Estimated by a model fitted to DFT

Task: estimate the ML-estimated HSE06 result for the Cu_Ti-F_O pair in tetragonal SrTiO3.
Answer: binding energy (positive if they attract) (Cu_Ti(-1) + F_O(+1) → Cu_Ti–F_O(0)) 0.32 eV